compound & space group & theory & mean electron mass [m_e] \\
\hline
MgTcO3 & R-3 & ML-r²SCAN & 7.7 \\
Ba4As2S & I-42d, #122 & ML-r²SCAN & 0.66 \\
MgTeO4 & Pbcn, #60 & ML-r²SCAN & 0.43 \\
Gd4SeN2O2 & C2/m & ML-r²SCAN & 1.08 \\
Na4ReO4N & I4, #79 & ML-r²SCAN & 3.5 \\
LiMnBi & P4/nmm, #129 & ML-r2SCAN+rVV10 & 0.89 \\
Ba4SrCd3S4F8 & Amm2, #38 & ML-r²SCAN & 0.44 \\
La4Al3InO12 & Pnma & ML-r2SCAN+rVV10 & 0.85 \\
Cs2Ag2PuS4 & Aem2, #39 & ML-r2SCAN+rVV10 & 11.5 \\
LiYTe4O10 & P4_2/nbc, #133 & ML-r²SCAN & 1.38 \\
Tl3NiF5 & P2_1, #4 & ML-r2SCAN+U+rVV10 & 1.13 \\
Ca2AlVCl2O5 & R-3, #148 & ML-r²SCAN & 5.7 \\